To the reader: each result here is what a machine-learned model estimates the named functional would give, not a calculation or measurement. Some random noise has been added.

In the case of a single C interstitial in the interfacial region of RuO2 (rutile type)/Si(001) (remark: an idealized interface), the interface segregation energy (lowest-energy interface site minus semiconductor bulk site) from surrogate r2SCAN is -4.4 eV.
For a system consisting of substitutional Al on the Si site at the interface that Si(001) forms with amorphous B0.9Hf0.1O1.55 (remark: an idealized interface; a learned potential made the glass), the surrogate r2SCAN interfacial segregation energy is -0.7 eV.
Result for B occupying one Si site at the V2H (relaxed from COD 2300580)/Si(001) interface (remark: an idealized interface), surrogate r2SCAN level, dopant segregation energy: about -0.82 eV.
Property: segregation energy per atom (most stable interface position minus a position inside the semiconductor); system: Be on a host lattice site at the boundary between Si(001) and a film of amorphous TiO2 (remark: an idealized interface; a learned potential made the glass); surrogate r2SCAN value: about -0.7 eV.
Surrogate r2SCAN | the Zr5Si3/Si(111) heterointerface hosting the Co interstitial (remark: an idealized interface) | dopant segregation energy (best interface site relative to the semiconductor interior, negative if the interface is preferred) | about -2.8 eV
With exchange and correlation described by surrogate r2SCAN, the best-site segregation energy for the Li_i defect at the interface that SiGe(001) forms with NiGe (remark: an idealized interface) is -0.3 eV.
Here the interface segregation energy (referenced to the dopant inside the semiconductor, negative if the best interface site attracts it) for B on a host lattice site located at the Ge(110)/ZrNi2Ga boundary (remark: an idealized interface) is given by surrogate r2SCAN as about -0.6 eV.
For reference, the surrogate r2SCAN best-site segregation energy (interface minus semiconductor interior) for the TiAl3/Si(001) interface with the Na interstitial (remark: an idealized interface) is -0.3 eV.
Using surrogate r2SCAN, we find that the energy of segregation (dopant at the optimal interface site minus dopant in the semiconductor) for the Eu (bcc)/Si(001) heterointerface hosting a single C interstitial (remark: an idealized interface) is -5.1 eV.
